# Properties predicted by machine learning for possibly hypothetical materials (not calculations)

PdBaF₆ [Fm3̄m], (1 0 0) facet, from the bulk band edges by ML-r2SCAN => valence band maximum below the vacuum level 8.77 eV
ZnSi2O5 [P6/mmm], (11-21) surface, from the bulk band edges by ML-r2SCAN => valence band maximum below the vacuum level 7.97 eV
BaCsYTe₃ [P1], (0 1 0) facet, from the bulk band edges by ML-HSE06 => valence band maximum below the vacuum level 3.92 eV
PdO₂ (palladium dioxide) [Pnnm], (0 1 0) facet, from the bulk band edges by ML-HSE06 => valence band maximum below the vacuum level 8.64 eV